A fitted model's guesses.

We ran ML-r²SCAN on YMg2Zn2Ga2 in R-3m and found that its volume-normalised absorption cross-section of a small spherical particle in water over 400–700 nm is 10.4 μm²/μm³.
When AlCo2Nd2 in Immm, orthorhombic is calculated with ML-r²SCAN, the volume-normalised absorption cross-section of a small spherical particle in water over 400–700 nm is 15.4 μm²/μm³.
When GaCuTi2 in Fm-3m, cubic is calculated with ML-r²SCAN, the volume-normalised absorption cross-section of a small spherical particle in water over 400–700 nm is 14.6 μm²/μm³.
When La2Rh3ZnAs4 in P-4m2 is calculated with ML-r²SCAN, the volume-normalised absorption cross-section of a small spherical particle in water over 400–700 nm is 16.2 μm²/μm³.
We ran ML-r²SCAN on Al2Y13 in P-1, triclinic and found that its volume-normalised absorption cross-section of a small spherical particle in water over 400–700 nm is 21.0 μm²/μm³.
When Ba4Fe4P6IrPd24 in Pmma, orthorhombic is calculated with ML-r²SCAN, the volume-normalised absorption cross-section of a small spherical particle in water over 400–700 nm is 16.9 μm²/μm³.
When Sc8NAs3S4 in R-3m is calculated with ML-r²SCAN, the volume-normalised absorption cross-section of a small spherical particle in water over 400–700 nm is 13.1 μm²/μm³.
When IrSe3 in P6_322, hexagonal is calculated with ML-r²SCAN, the volume-normalised absorption cross-section of a small spherical particle in water over 400–700 nm is 9.4 μm²/μm³.
We ran ML-r²SCAN on AgPd2 in P-3m1, trigonal and found that its volume-normalised absorption cross-section of a small spherical particle in water over 400–700 nm is 19.8 μm²/μm³.
When Ge8Bi3Pd21S4 in P-62m is calculated with ML-r²SCAN, the volume-normalised absorption cross-section of a small spherical particle in water over 400–700 nm is 16.8 μm²/μm³.
We ran ML-r2SCAN+rVV10 on SrCr2Te4 in Imma and found that its volume-normalised absorption cross-section of a small spherical particle in water over 400–700 nm is 11.8 μm²/μm³.
When In7AgCa2 in P4mm, tetragonal is calculated with ML-r²SCAN, the volume-normalised absorption cross-section of a small spherical particle in water over 400–700 nm is 10.5 μm²/μm³.
When Sr2In2Au in P4/mbm, tetragonal is calculated with ML-r²SCAN, the volume-normalised absorption cross-section of a small spherical particle in water over 400–700 nm is 26.6 μm²/μm³.
We ran ML-r2SCAN+rVV10 on Sc2GeTe in R-3m and found that its volume-normalised absorption cross-section of a small spherical particle in water over 400–700 nm is 13.9 μm²/μm³.
When Pd9Co2La in P6/mmm, hexagonal is calculated with ML-r²SCAN, the volume-normalised absorption cross-section of a small spherical particle in water over 400–700 nm is 14.9 μm²/μm³.
When In4GaPt in P4/mmm is calculated with ML-r²SCAN, the volume-normalised absorption cross-section of a small spherical particle in water over 400–700 nm is 10.4 μm²/μm³.